Calculated results with some random noise added

compound  symmetry  case  method  remark  result
zinc-blende GaAs  -  single H interstitial paired with Se occupying one As site at nearest-neighbour distance  approximate HSE06  -  binding energy for Se_As(+1) + H_i(+1) → Se_As–H_i(+2) -0.28 eV
monoclinic HfO2  -  O interstitial  approximate HSE06  -  +2/+1 level, VBM-referenced 0.58 eV
θ-Al2O3  -  Hf on Al's site next to N on O's site  approximate HSE06  -  transition level above valence band (+1/0) 1.82 eV
beta-Ga2O3  -  complex of F on the O site and an extra, interstitial O atom  approximate HSE06  the host may rearrange around F_O–O_i(+2); the host may rearrange around F_O–O_i(+1)  +2/+1 ionization level above the VBM 1.3 eV
zircon-type HfSiO4  -  P at a Si site beside Al at a Si site  approximate HSE06  Al_Si–P_Si(-2) has rearranged away from the named sites  0/-2 charge-state transition energy above the VBM 6.14 eV
rutile TiO2  P42/mnm  substitutional Nb on the Ti site immediately neighbouring one Ga atom in place of a host Ti atom  approximate HSE06  sensitive to the host's soft mode  binding energy, neutral complex from neutral partners 2.98 eV
4H-SiC  P63mc  nearest-neighbor pair of interstitial F and a Si atom occupying a C site  approximate HSE06  -  thermodynamic +1/-1 level above the valence band 2.02 eV
m-ZrO2  -  complex of Ge on the Zr sublattice and Nb occupying one Zr site at nearest-neighbour separation  approximate HSE06  -  thermodynamic charge transition level (+1/-1) from the valence band 3.71 eV
wurtzite GaN  -  complex of one B atom in place of a host Ga atom and the C-on-Ga substitution at nearest-neighbour separation  approximate HSE06  -  binding energy when E_F lies at mid-gap 0.7 eV
α-quartz SiO2  P3221  extra O atom between lattice sites adjacent to Sn at a site normally held by Si  approximate HSE06  -  +1/0 charge-state transition energy above the VBM 1.9 eV
C  Fd-3m  nearest-neighbour configuration of Al occupying one C site and the Sn_C substitutional defect  approximate HSE06  -  complex binding energy, Al_C(+1) + Sn_C(0) → Al_C–Sn_C(+1) 4.33 eV